Estimates from a network trained on simulations (not first-principles results).

According to ML-r2SCAN with HSE06 band edges, a NbO contact to AlP(001) (remark: this method failed a lab check) has an n-type barrier height of 0.8 eV. According to ML-r2SCAN with HSE06 band edges, ScB2 on H-terminated diamond(001) (remark: this method failed a lab check) has an n-type barrier height of 4.8 eV. At the ML-r2SCAN with HSE06 band edges level, an YGa2 contact to ZnO(000-1) (remark: this method failed a lab check) shows an n-type barrier height of 0.0 eV. At the ML-r2SCAN with HSE06 band edges level, LaC2 on 3C-SiC(110) (remark: this method failed a lab check) shows an n-type barrier height of 0.7 eV. At the ML-r2SCAN with HSE06 band edges level, Re3B on Ge(110) (remark: this method failed a lab check) shows an n-type barrier height of 0.5 eV. According to ML-r2SCAN with HSE06 band edges, a Rh2P contact to Si(110) (remark: this method failed a lab check) has an n-type barrier height of 0.5 eV. According to ML-r2SCAN with HSE06 band edges, a Sc5Si3 contact to 6H-SiC(000-1) (remark: this method failed a lab check) has an n-type barrier height of 0.9 eV. At the ML-r2SCAN with HSE06 band edges level, NbCrN on 6H-SiC(000-1) (remark: this method failed a lab check) shows an n-type barrier height of 1.3 eV. At the ML-r2SCAN with HSE06 band edges level, a TiRe contact to Si(001), with segregated C (remark: this method failed a lab check) shows an n-type barrier height of 0.3 eV. At the ML-r2SCAN with HSE06 band edges level, Au3In on N-terminated diamond(001) (remark: this method failed a lab check) shows an n-type barrier height of 3.4 eV. According to ML-r2SCAN with HSE06 band edges, a Tm contact to GaN(0001) (remark: this method failed a lab check; 4f levels left out) has an n-type barrier height of 1.2 eV. According to ML-r2SCAN with HSE06 band edges, Pt3Ga on ZnS(110) (remark: this method failed a lab check) has an n-type barrier height of 1.7 eV. According to ML-r2SCAN with HSE06 band edges, a Sc3CoC4 contact to 6H-SiC(000-1) (remark: this method failed a lab check) has an n-type barrier height of 0.8 eV. According to ML-r2SCAN with HSE06 band edges, a VRh3 contact to AlN(0001) (remark: this method failed a lab check) has an n-type barrier height of 3.3 eV. According to ML-r2SCAN with HSE06 band edges, a Ta2Ni contact to InP(001) (remark: this method failed a lab check) has an n-type barrier height of 0.4 eV. According to ML-r2SCAN with HSE06 band edges, a TaAl3 contact to CdTe(110) (remark: this method failed a lab check) has an n-type barrier height of 0.0 eV.